## Na3CaCO7Sb (P2_1/m, #11)
ML-DFT-r2SCAN results
energy of formation: -2.05 eV per atom

## LaSeF(10-12) covered by WSi2(110), coincidence cell 2
ML-r2SCAN+rVV10 results
remark: this method failed a lab check
work of separation: 1.20 J/m²

## CdBaSe2 (Pmn2_1, #31), neutral barium monovacancy (V_Ba), in the barium-rich limit
ML-r2SCAN+rVV10 results
defect formation energy: 6.88 eV

## In0.5Al0.5As–Al0.1875Ga0.8125As0.625P0.375 heterointerface (substrate: InP(110))
ML-HSE06+SOC results
remark: this method failed a lab check
electron barrier from the first layer into the second: -0.21 eV

## Pt2B (I4/mcm, #140), platinum vacancy hopping, path: the easiest
ML-r2SCAN on a learned potential's paths results
migration barrier: 1.34 eV

## PbCdO4H2 (P2_1/c, #14)
ML-DFT-HSE06 results
predicted band gap: 1.66 eV

## La2FeO4 (Cmce, #64), (100) facet
ML-DFT-r2SCAN results
ionization potential: 2.96 eV

## InP(110)/CaSe(100) junction
ML-r2SCAN+rVV10 with HSE06 band edges results
valence offset (film less substrate): 0.43 eV